Y₄AuTa₁₁O₃₆ (P1̄), at a temperature of 300 K by ML-r²SCAN → median group velocity of heat-carrying phonons 2.64 km/s